At the ML-r²SCAN level, AgHf2As3O12 in R-3c shows a mean electron effective mass of 0.46 m_e.

According to ML-r2SCAN, without spin-orbit coupling, over all directions, Y2Se3O12 in Pbcn has a mean electron effective mass of 0.71 m_e.

At the ML-r²SCAN level, Bi2MgBa4O11 in P6_3/mmc shows a mean electron effective mass of 0.75 m_e.

At the ML-r²SCAN level, ordered LiBr0.75Cl0.25 in Pmn2_1 shows a mean electron effective mass of 0.42 m_e.

According to ML-HSE06 with spin-orbit coupling where it matters, over all directions, YHg4B7O16 in P-1 (carriers: electrons) has a mean electron effective mass of 0.63 m_e.

According to ML-r2SCAN+rVV10, ZrCsTlCl6 in P-1 has a mean electron effective mass of 5.5 m_e.

At the ML-r2SCAN, without spin-orbit coupling, over all directions level, ZnBe15S16 in Cmm2 shows a mean electron effective mass of 0.49 m_e.

According to ML-r2SCAN+U, Mn2CuLiO6 in Cm has a mean electron effective mass of 4.2 m_e.

According to ML-r2SCAN+rVV10, La2Ba2O5 in P-3m1 has a mean electron effective mass of 0.86 m_e.

According to ML-r2SCAN+rVV10, ordered Rb2Sn0.5Ge0.5S3 in Cm has a mean electron effective mass of 1.04 m_e.

At the ML-r²SCAN level, V2HfCaO8 in P-3m1 shows a mean electron effective mass of 1.43 m_e.

According to ML-r2SCAN+U, VMg2CaF8 in Cmmm has a mean electron effective mass of 0.56 m_e.

At the ML-r2SCAN+rVV10 level, C3H13CaO11As in R-3m shows a mean electron effective mass of 1.83 m_e.

According to ML-r2SCAN+rVV10, Na2Cs2OF2 in I4/mmm has a mean electron effective mass of 0.45 m_e.

According to ML-r2SCAN+U, PdNiLiO4 in Imma has a mean electron effective mass of 1.78 m_e.

According to ML-r2SCAN+U+rVV10, Cr2Rb3I9 in P6_3/mmc has a mean electron effective mass of 2.13 m_e.

At the ML-r²SCAN level, KRbHfO3 in C2/c shows a mean electron effective mass of 0.48 m_e.

At the ML-r2SCAN+rVV10 level, La2SiO4Se in Pbcm shows a mean electron effective mass of 6.8 m_e.

At the ML-r²SCAN level, WZr3N6 in Cmc2_1 shows a mean electron effective mass of 1.19 m_e.

According to ML-r²SCAN, ScLuO3 in R-3 has a mean electron effective mass of 1.98 m_e.

At the ML-r2SCAN+rVV10 level, YTl2Cs6Te4F23 in C2/m shows a mean electron effective mass of 2.77 m_e.

According to ML-r2SCAN+rVV10, C12H6F6N2O in C2/c has a mean electron effective mass of 5.5 m_e.

At the ML-r²SCAN level, Ca3B2O6 in P-1 shows a mean electron effective mass of 0.62 m_e.

At the ML-r2SCAN+rVV10 level, ZnTl2Cs5Br7Cl2 in P2/m shows a mean electron effective mass of 0.90 m_e.